Machine-learning estimates for possibly hypothetical materials.

## a-Al0.6Hf0.4O0.78N0.613
ML-r²SCAN with HSE06's shift results
remark: a learned potential made the glass; this method failed a lab check
estimated Tauc gap: 3.88 eV

## Mg6Bi2N [Fm-3m, no. 225]
ML-r²SCAN results
formation energy: -0.32 eV per atom